ML-r²SCAN predicts that monoclinic Ga$_4$O$_{12}$Ti$_3$ [C2/m, No. 12] (temperature: 300) has a mean lattice thermal conductivity with one isotope of each element at 300 K by the Boltzmann equation in r2SCAN of 5 W/(m K). ML-r²SCAN+rVV10 predicts that Ba3SrInSe4Br3 [I4/mcm] has an electron effective mass of 0.6 m_e. ML-r²SCAN predicts that orthorhombic AuCs$_3$Ge$_4$ [Pmmn, No. 59] has an electronic permittivity of 7.9. ML-r²SCAN gives the (100) surface of V2TcOs [Fm-3m] a work function of 3.8 eV. ML-r²SCAN+rVV10 with HSE06 band edges predicts that hexagonal Zr$_5$Al$_3$C(10$\bar{1}$0) deposited on monoclinic Bi$_2$In$_4$S$_9$(100) (remark: this method failed a lab check) has an electron barrier of 0.1 eV. ML-r²SCAN+rVV10 gives tetragonal Ba$_2$CuHN$_2$ [P4$_2$/mnm, No. 136] a predicted band gap of 0.3 eV. ML-r²SCAN with HSE06 band edges gives the point defect Se$_{P}$ in cubic ordered In$_{0.75}$Ga$_{0.25}$P [P$\bar{4}$3m, No. 215] (remark: further charges may be stable) a transition level above valence band (+1/0) of 1.6 eV. ML-r²SCAN gives the neutral point defect V$_{Rh}$ in tetragonal Rh$_{12}$Si$_5$ [I4/m, No. 87] (rhodium chemical potential at its upper limit) a formation energy of 1.0 eV.